Estimated by a model fitted to DFT

silicon, Cr interstitial directly beside Ag occupying one Si site / surrogate HSE06 / binding energy (positive if they attract) (Fermi level at mid-gap) 1.19 eV
wurtzite GaN, nearest-neighbour pair of a single Zn atom replacing Ga and La on the Ga sublattice / ML-HSE06 / energy gain upon La_Ga(0) + Zn_Ga(-1) → La_Ga–Zn_Ga(-1) 0.1 eV
polar orthorhombic HfO2, one Zr atom in place of a host Hf atom directly beside P substituting for O / estimated HSE06 / binding energy for E_F pinned at mid-gap 0.05 eV
InGaZnO4 in P2/m, Al atom occupying an In site next to Cd at a Ga site, an ordered alloy / estimated HSE06 / neutral complex dissociation energy 0.25 eV
4H-SiC, O_i defect and a single Na atom replacing C on neighbouring sites / ML-HSE06 / binding energy (positive if they attract) (Na_C(+2) + O_i(0) → Na_C–O_i(+2)) 2.12 eV
β-Ga2O3 in C2/m, nearest-neighbor pair of substitutional Te on the O sublattice and Fe in place of one Ga atom / ML-predicted HSE06 / binding energy (positive if they attract) (Fermi level at mid-gap) 0.18 eV
monoclinic ZrO2, extra C atom between lattice sites adjacent to substitutional Nb on the Zr site / estimated HSE06 / energy released by the reaction Nb_Zr(+1) + C_i(0) → Nb_Zr–C_i(+1) 0.62 eV
α-Al2O3, nearest-neighbor pair of a Re_Al substitution and germanium replacing an aluminum atom / estimated HSE06 / binding energy (positive if they attract) (Ge_Al(-3) + Re_Al(-2) → Ge_Al–Re_Al(-5)) -0.34 eV